Estimated by a model fitted to DFT

{"compound": "Fm-3m CaTe(100) on P42/mnm ZnF2(100)", "method": "surrogate r2SCAN+rVV10", "ideal work of separation (W_sep) [J m-2]": 0.6}
{"compound": "hexagonal Ti₂AlC(0001) on top of tetragonal Ca₂ZnN₂(110)", "method": "surrogate r2SCAN+rVV10", "remark": "this method failed a lab check: work of separation", "ideal work of separation (W_sep) [J m-2]": 3.6}
{"compound": "L12 VIr₃(100) on top of C49 ZrSi₂(001)", "method": "surrogate r2SCAN+rVV10", "ideal work of separation (W_sep) [J m-2]": 4.8}
{"compound": "hexagonal NiSb(0001) on top of α-GaGeTe(0001)", "method": "surrogate r2SCAN+rVV10", "remark": "this method failed a lab check: work of separation", "ideal work of separation (W_sep) [J m-2]": 1.5}
{"compound": "hexagonal Sr(10-11) on top of trigonal Ni₂In₃(10-10)", "method": "surrogate r2SCAN+rVV10", "ideal work of separation (W_sep) [J m-2]": 1.9}
{"compound": "tetragonal CuAl₂(101) on top of trirutile MgSb₂O₆(100)", "method": "surrogate r2SCAN+rVV10", "remark": "this method failed a lab check: work of separation", "ideal work of separation (W_sep) [J m-2]": 2.8}
{"compound": "cubic BAs(111)B on top of rhombohedral Al₄C₃(0001)", "method": "surrogate r2SCAN+rVV10", "ideal work of separation (W_sep) [J m-2]": 1.9}
{"compound": "cubic Mo₃Si(110) on top of cubic Ni₃Ge(110)", "method": "surrogate r2SCAN+rVV10", "ideal work of separation (W_sep) [J m-2]": 5.1}
{"compound": "C40 NbGe₂(0001) on top of tetragonal Pd₄S(100)", "method": "surrogate r2SCAN+rVV10", "ideal work of separation (W_sep) [J m-2]": 3.7}
{"compound": "orthorhombic Cu₂SnTe₃(101) on top of rhombohedral SnSb₂Te₄(0001)", "method": "surrogate r2SCAN+rVV10", "remark": "this method failed a lab check: work of separation", "ideal work of separation (W_sep) [J m-2]": 0.4}
{"compound": "P-421m BaSe3(100) on P63/mmc WS2(0001)", "method": "surrogate r2SCAN+rVV10", "ideal work of separation (W_sep) [J m-2]": 0.2}
{"compound": "Fd-3m YNi2(100) on P63/mcm Ti5Si3(10-10)", "method": "surrogate r2SCAN+rVV10", "ideal work of separation (W_sep) [J m-2]": 3.7}
{"compound": "Fm-3m HfN(100) on Pbam Y4C5(010)", "method": "surrogate r2SCAN+rVV10", "ideal work of separation (W_sep) [J m-2]": 2.5}
{"compound": "CuZn(110) on B-ended aluminium diboride-structured NbB₂(0001)", "method": "surrogate r2SCAN+rVV10", "remark": "this method has passed no lab check, and failed one on pairs that react", "separation work [J m-2]": 2.8}
{"compound": "W(110) on V-ended A15-structured V₃Si(111)", "method": "surrogate r2SCAN+rVV10", "remark": "this method has passed no lab check, and failed one on pairs that react", "separation work [J m-2]": 5.1}
{"compound": "Pnma Nb2C(201) on P21/c Ba2TiO4(001)", "method": "surrogate r2SCAN+rVV10", "remark": "this method failed a lab check: work of separation", "ideal work of separation (W_sep) [J m-2]": 1.9}
{"compound": "trigonal Ta₂C(0001) on top of fcc Rh(111)", "method": "surrogate r2SCAN+rVV10", "ideal work of separation (W_sep) [J m-2]": 6.3}
{"compound": "hexagonal Mo₂GaC(10-10) on top of marcasite-type CuSe₂(101)", "method": "surrogate r2SCAN+rVV10", "ideal work of separation (W_sep) [J m-2]": 1.3}
{"compound": "cubic LaB₆(111) on top of hexagonal Al₅C₃N(0001)", "method": "surrogate r2SCAN+rVV10", "remark": "this method failed a lab check: work of separation", "ideal work of separation (W_sep) [J m-2]": 1}
{"compound": "Im-3m Cr(100) on Fm-3m Cs2PtCl6(111)", "method": "surrogate r2SCAN+rVV10", "remark": "this method failed a lab check: work of separation", "ideal work of separation (W_sep) [J m-2]": 1.1}
{"compound": "hexagonal LaGa₂(0001) on top of cubic Si(111)", "method": "surrogate r2SCAN+rVV10", "remark": "this method failed a lab check: work of separation", "ideal work of separation (W_sep) [J m-2]": 2.8}
{"compound": "CsCl-type SmRh(110) on top of tetragonal CrO₂(101)", "method": "surrogate r2SCAN+rVV10", "ideal work of separation (W_sep) [J m-2]": 3.4}
{"compound": "fcc Pt(111) on top of monoclinic TiS₃(101)", "method": "surrogate r2SCAN+rVV10", "remark": "this method failed a lab check: work of separation", "ideal work of separation (W_sep) [J m-2]": 1.6}
{"compound": "Pnma TaVO5(100) on P-3m1 CaMg2Sb2(10-11)", "method": "surrogate r2SCAN+rVV10", "ideal work of separation (W_sep) [J m-2]": 0.5}